Surrogate-model predictions

ML-predicted DFT-HSE06 run on zinc-blende gallium(III) arsenide, N–Cl complex (N_As–Cl_i) (remark: shallow levels aren't counted) finished: ε(0/−) − Ev = 0.79 eV
ML-estimated DFT-HSE06 run on 2H-molybdenum disulphide, Si–H complex (Si_Mo–H_i) finished: binding energy for Si_Mo^2- + H_i^+ -> (Si_Mo–H_i)^- (energy cost of separating the pair) = 1.93 eV
ML-estimated DFT-r2SCAN run on zinc-blende ZnTe (F-43m, #216), diffusion of interstitial Mo, q = +3 finished: migration barrier = 1.39 eV
ML-DFT-HSE06 run on HfO2 (Pca21), interstitial vanadium (V, which isn't a vacancy) next to interstitial vanadium (V, which isn't a vacancy) finished: binding energy for n-type limit, EF = Ec (energy cost of separating the pair) = -0.3 eV
ML-predicted DFT-HSE06 run on β-silicon nitride (P63/m, #176), diffusion of interstitial Ti, q = +1 finished: migration barrier = 0.9 eV
ML-predicted DFT-r2SCAN run on monoclinic zirconium dioxide (P21/c, #14), diffusion of interstitial Ni, q = +1 finished: migration barrier = 2.55 eV
ML-estimated DFT-r2SCAN run on diamond-cubic carbon (Fd-3m, #227), diffusion of interstitial Si, q = +2 finished: migration barrier = 2.72 eV
ML-estimated DFT-HSE06 run on 2H-tungsten disulphide, Sn–Ti complex (Sn_W–Ti_W) (remark: shallow levels aren't counted) finished: Ec − ε(2−/3−) = 0.29 eV